Pnma Ca2SiO4(100) on Pna21 MgGeN2(100) by ML-r2SCAN+rVV10 (remark: this method failed a lab check) => work of separation 1.68 J/m²
amorphous Si51Ta34Al15 oxide by ML-DFT-HSE06 (remark: a learned potential made the glass) => predicted gap with tail states 4.95 eV
Cs2KNdF6 (P21/c), K–Cs antisite pair, charge: 0 by ML-DFT-r2SCAN => energy to exchange two nearby atoms 0.21 eV
Sr2Sc14Cd17Si14Mo7 (C2/m) by ML-DFT-r2SCAN => plasma frequency 1.91 eV
interface of In0.3125Ga0.6875As0.1875Sb0.8125 with InAs, (001) orientation, at the in-plane lattice constant of InP by ML-HSE06 + SOC (remark: this method failed a lab check) => electron barrier from the first layer into the second -0.73 eV
Ga12Sb57Te31 glass by ML-r2SCAN with HSE06's shift (remark: a learned potential made the glass; this method failed a lab check) => predicted Tauc gap 0.32 eV
amorphous H59Si41 oxynitride with 59% N by ML-r2SCAN+rVV10 (remark: a learned potential made the glass) => formation energy -1.41 eV/atom
PbCuSeF (P4/nmm), Li interstitial (Li(i)) by ML-r2SCAN with HSE06 band edges (remark: further charges may be stable) => transition level above valence band (+1/0) 1.51 eV
TiFe2 on Si(001), with segregated Hf by ML-DFT-r2SCAN => interface energy 1.29 J/m²
FrHS2O6F2 (C2/c) by ML-DFT-r2SCAN => formation energy -1.74 eV/atom
lutetium orthotantalate (C2/c), C-on-O substitution (C(O)), defect formation energy minimized over growth conditions by ML-r2SCAN with HSE06 band edges (remark: further charges may be stable) => formation energy with Fermi level in mid gap 3.72 eV
La3Cu3Bi4 (I-43d), Sn-on-Bi substitution (Sn(Bi)) by ML-r2SCAN+rVV10 with HSE06 band edges (remark: further charges may be stable) => transition level above valence band (0/-1) 0.00 eV
TaWFeCoSn2 (R3m) by ML-DFT-r2SCAN => electronic permittivity by r2SCAN 23.3
PbNi7In8Te16 (I-4), (1 0 1) face by ML-DFT-r2SCAN => surface energy 0.33 J/m2
a-SiO2/a-HfO2 interface with Ca–Zn oxide interlayer (cation ratio 50:50) by ML-DFT-r2SCAN (remark: a learned potential made the glass; this method failed a lab check; the HfO2 is largely crystalline) => threshold shift -0.664 V
Si0.71875Ge0.28125/Hg0.3125Mg0.6875S on Si0.5Ge0.5(001) by ML-HSE06 + SOC (remark: this method failed a lab check) => electron barrier from the first layer into the second -0.07 eV